Q: What is the ML-estimated Debye temperature of AlKSb2?
A: 190 K.
Using Bi2PtCo? Its ML-estimated Debye temperature is 178 K.